Surrogate-model predictions

| compound | case | method | complex binding energy (isolated defects minus complex) for Fermi level at the host's own trapped hole's level [eV] |
|---|---|---|---|
| m-hafnia | Li–Lu complex ($\mathrm{Li_{Hf}}$–$\mathrm{Lu_{Hf}}$) | estimated HSE06 | 0.83 |